ML estimates (not calculations)

ML-DFT (r2SCAN) gives the (001) surface of Ir3MoO (Cmcm) a work function of 5.73 eV. ML-r2SCAN with HSE06 band edges gives V on Ge's site in SnGeO4 (I41md) (in the growth that favours it most) (remark: further charges may be stable) a formation energy with Fermi level in mid gap of -0.27 eV. ML-r2SCAN+rVV10 with HSE06 band edges gives C2/c Bi2Se3O10(11-1) on R-3m Th3N4(0001) a valence offset (film less substrate) of -2.72 eV. ML-r2SCAN+rVV10 predicts that monolayer MoSSe (Se side down) on a NbN(100) electrode has a unrelaxed work of separation of 0.95 J/m².